| Formula | Space group | Theory | Imaginary part of the dielectric constant due to interband transitions at 1.5 eV |
|---|---|---|---|
| YLaPd₂Ga₂ | #164 | ML-r2SCAN meta-GGA | 15.3 |
| ZrCo₆Zn₆ | #71 | ML-r2SCAN meta-GGA | 30.3 |
| Ni₂TaIn | #225 | ML-r2SCAN meta-GGA | 15.0 |
| Li5AgSn3Rh | P-3m1 | ML-r2SCAN meta-GGA | 13.4 |
| Zr₂MnIr₃Ge₂ | #224 | ML-r2SCAN meta-GGA | 16.4 |
| Zr3Nb2Sn2As | Cmcm | ML-r2SCAN meta-GGA | 25.3 |
| Sc7Au2S2 | Imm2 | ML-r2SCAN meta-GGA | 19.6 |
| Ag₃F₃B₄ | #38 | ML-r2SCAN meta-GGA | 4.17 |
| SrRh₅Mg₈ | #42 | ML-r2SCAN meta-GGA | 19.4 |
| Mg2AuIr | Fm-3m | ML-r2SCAN meta-GGA | 21.7 |
| IrSi5Bi | P4/mmm | ML-r2SCAN meta-GGA | 26.6 |
| MgMnZnFeBi | P4/mmm | ML-r2SCAN meta-GGA | 24.4 |
| La₂Cu₄AgRu₃Pb₂ | #119 | ML-r2SCAN meta-GGA | 28.0 |
| La5Bi5Sb8Se2 | Immm | ML-r2SCAN meta-GGA | 20.6 |
| Zn₃In₃Ga₈ | #71 | ML-r2SCAN meta-GGA | 52.1 |
| Bi₇Ir₃O₁₈ | #8 | ML-r2SCAN meta-GGA | 4.69 |
| CoPd₂InB | #123 | ML-r2SCAN meta-GGA | 22.8 |
| RuSiP | #12 | ML-r2SCAN meta-GGA | 8.6 |
| PdGaSi4 | I41/amd | ML-r2SCAN meta-GGA | 17.9 |
| Mn₂Co₄Zn₂C | #139 | ML-r2SCAN meta-GGA | 24.7 |
| RuPd₂Ir | #166 | ML-r2SCAN meta-GGA | 41.3 |
| Sc₅Zr₆Zn | #71 | ML-r2SCAN meta-GGA | 27.4 |
| Hf₄SiGe₂ | #140 | ML-r2SCAN meta-GGA | 18.5 |
| Sc11Ni4Ga9 | Cmmm | ML-r2SCAN meta-GGA | 25.0 |
| Pd₆AuGe | #123 | ML-r2SCAN meta-GGA | 26.0 |
| Mn₂ZrZnN | #123 | ML-r2SCAN meta-GGA | 20.5 |
| CaLa2ZrZn2GaPt | F-43m | ML-r2SCAN meta-GGA | 23.3 |
| CaAgAl₂ | #63 | ML-r2SCAN meta-GGA | 21.3 |
| IrCuAuZn | #47 | ML-r2SCAN meta-GGA | 21.2 |
| La2Au4ZnSn | P-3m1 | ML-r2SCAN meta-GGA | 16.6 |
| Hf₅Tl₂B₈ | #187 | ML-r2SCAN meta-GGA | 23.1 |
| ZrIn4Bi2 | Cmmm | ML-r²SCAN+rVV10 | 37.6 |